Properties predicted by machine learning for possibly hypothetical materials

At the ML-PBEsol level, Y5Fe2Ni [P3m1] shows a modulus of elasticity in shear of 19 GPa. At the ML-r2SCAN level, CaPd3S2 [P6/mmm] shows a modulus of elasticity in shear of 31 GPa. At the ML-r²SCAN+U level, VOF [I4/m] shows a modulus of elasticity in shear of 46 GPa. According to ML-r2SCAN, GdY4ScBi2O2 [I4/mmm] has a modulus of elasticity in shear of 39 GPa. According to ML-r2SCAN, YCoSiNiGe [Pm] has a modulus of elasticity in shear of 75 GPa. According to ML-r2SCAN, Ca8Zn2Sn [Imm2] has a modulus of elasticity in shear of 14 GPa. According to ML-r2SCAN, PtCu4Ge [C2/m] has a modulus of elasticity in shear of 42 GPa. At the ML-r2SCAN level, TaRu15B24 [P3m1] shows a modulus of elasticity in shear of 190 GPa.